Estimates, from a fitted model

Columns: ML-estimated Debye temperature [K]; ML-estimated atomic volume [Å³ per atom]; ML-estimated polycrystalline shear modulus [GPa]; ML-estimated fusion temperature [K]; ML-estimated thermal conductivity [W/(m K)]
CeFeSi<sub>2</sub> 388 17.44 67 1674 3.8
VCl5 169 26.2 5.7 319 1.3
Yb<sub>2</sub>MnZn<sub>4</sub>As<sub>5</sub> 249 20.9 33.7 1381 2.0
TiGa<sub>4</sub>Co<sub>2</sub> 408 13.91 74 1278 15
CdAg<sub>2</sub>SnSe<sub>4</sub> 167 27.4 13.1 1084 0.8
MgYbCl<sub>2</sub> 248 23.8 21.1 1083 1.9
Nd<sub>4</sub>Mn<sub>2</sub>Mg<sub>0.097</sub>Cd<sub>0.873</sub>Si<sub>4</sub> (C2/m, monoclinic) 304 21.4 49.6 1596 1.9
LuNiS<sub>2</sub> (Cm, monoclinic) 284 18.29 39.9 1605 2.5
Ga<sub>2</sub>FeSe<sub>2</sub> 235 20.6 24.7 1211 4.1
Ge<sub>2</sub>Zn<sub>5</sub>P<sub>3</sub> 347 19.04 41.9 1050 4.0
RbMnPb 145 32.7 11.7 946 2.1
Ca<sub>0.42</sub>Ni<sub>4</sub>Sb<sub>10.6</sub>Sn<sub>1.4</sub> 257 22.7 42.9 1000 13
Mn3O 427 11.86 69 1628 7.9
Na<sub>0.99</sub>K<sub>0.01</sub>F 486 12.57 30.0 1230 14
V2As3O12 448 12.48 42.8 1067 4.8
AlPdS 289 16.80 36.6 1257 8
GdCuPt 211 18.73 35.3 1553 23
Sb2Tb 221 26.9 32.1 1548 10
Rb<sub>2</sub>AgBi 114 38.7 6.6 802 0.76
Li<sub>3</sub>Yb<sub>2</sub>Fe<sub>2</sub>P<sub>9</sub> 370 16.45 42.2 1215 3.4
TiV2Pd (Im-3m) 385 14.58 71 1699 20
Ti<sub>4</sub>Co<sub>2</sub>N 451 12.87 91 1781 6.4
ScSBr 240 25.3 17.9 1442 4.0
NbRh2Sb (Fm-3m) 224 15.70 54 1849 9